Machine-learning estimates, not calculations

Calculations on the In(Hf)–Be(Hf) center in monoclinic hafnium oxide [P2_1/c] with ML-DFT-HSE06 (remark: shallow levels aren't counted) yield an ε(+/0) − Ev of 0.64 eV.